Predictions of a model fitted to DFT for known or invented materials (not calculations)

With ML-r2SCAN meta-GGA, we obtain for HgB4N4 (space group P-6m2, No. 187) a heat of formation of -1.2 eV atom⁻¹.